Estimates for ideal, clean interfaces

ML-r2SCAN+rVV10 predicts that P-6m2 MoC(11-20) on P4/nmm LaOBr(001) (remark: this method failed a lab check: work of separation) has a work of separation of 0.5 J/m².

ML-r2SCAN+rVV10 gives R-3 Mo3Te4(01-12) on Pbam Ti9Se2(010) a work of separation of 1.2 J/m².